{"compound": "cubic Pd₄Rb₃F₁₂", "space_group": "Im3̄m, #229", "method": "ML-HSE06", "predicted band gap [eV]": 0.00}
{"compound": "Ga4O5", "space_group": "P21", "method": "ML-DD-r2SCANH with spin-orbit coupling", "predicted band gap [eV]": 4.09}
{"compound": "tetragonal Al₂SrTe₄", "space_group": "I422, #97", "method": "ML-HSE06+D3", "predicted band gap [eV]": 2.15}
{"compound": "triclinic VNd₄Pr₂Cl₁₀", "space_group": "P1̄, #2", "method": "ML-HSE06", "remark": "4f levels left out", "predicted band gap [eV]": 0.77}
{"compound": "monoclinic Zn₂CdCs₂O₄", "space_group": "C2/m, #12", "method": "ML-HSE06", "predicted band gap [eV]": 2.83}
{"compound": "trigonal Cu₄BaS₄", "space_group": "P3̄m1, #164", "method": "ML-HSE06", "predicted band gap [eV]": 0.00}
{"compound": "trigonal CuCoYO₆", "space_group": "P3̄1c, #163", "method": "ML-HSE06", "predicted band gap [eV]": 1.00}
{"compound": "monoclinic Ga₄In₆Li₁₀Si₅Se₃₀", "space_group": "Cc, #9", "method": "ML-DD-r2SCANH with spin-orbit coupling", "predicted band gap [eV]": 3.19}
{"compound": "Cs2KVSi6", "space_group": "Cmcm", "method": "ML-HSE06", "predicted band gap [eV]": 0.88}
{"compound": "Co7Ir2O12", "space_group": "C2/c", "method": "ML-HSE06", "predicted band gap [eV]": 0.79}
{"compound": "Cs2Li3In4I17", "space_group": "R-3", "method": "ML-HSE06", "predicted band gap [eV]": 2.97}
{"compound": "SrBr2", "space_group": "Pnma", "method": "ML-HSE06", "predicted band gap [eV]": 5.65}
{"compound": "tetragonal Ni₂TiScC₂", "space_group": "I4̄2d, #122", "method": "ML-HSE06", "predicted band gap [eV]": 0.00}
{"compound": "trigonal V₄SrBaN₈", "space_group": "P3̄1m, #162", "method": "ML-HSE06", "predicted band gap [eV]": 2.35}
{"compound": "LaPO4", "space_group": "P-43m", "method": "ML-DD-RSH-CAM", "predicted band gap [eV]": 9.37}
{"compound": "monoclinic AgPO₃", "space_group": "P2₁/c, #14", "method": "ML-HSE06", "predicted band gap [eV]": 3.93}
{"compound": "trigonal InAg₃Ac₂Ca₃F₁₈", "space_group": "P3, #143", "method": "ML-PBE0", "predicted band gap [eV]": 5.34}
{"compound": "Li4PtRhO6", "space_group": "C2", "method": "ML-HSE06", "predicted band gap [eV]": 1.22}
{"compound": "tetragonal InCa₂LiAs₂F₂", "space_group": "P4̄m2, #115", "method": "ML-HSE06", "predicted band gap [eV]": 1.88}
{"compound": "monoclinic Rh₂CuSr₄O₉", "space_group": "C2, #5", "method": "ML-HSE06", "predicted band gap [eV]": 1.12}
{"compound": "Si12Sn3Bi3W", "space_group": "R-3m", "method": "ML-HSE06", "predicted band gap [eV]": 0.00}
{"compound": "monoclinic Zr₄TaO₈", "space_group": "Cm, #8", "method": "ML-HSE06", "predicted band gap [eV]": 0.34}
{"compound": "K12Rb2Na4Hg2Se11", "space_group": "P-1", "method": "ML-G0W0 with spin-orbit coupling", "predicted band gap [eV]": 3.12}
{"compound": "Mg2Mn2InAc", "space_group": "P4mm", "method": "ML-HSE06", "predicted band gap [eV]": 0.00}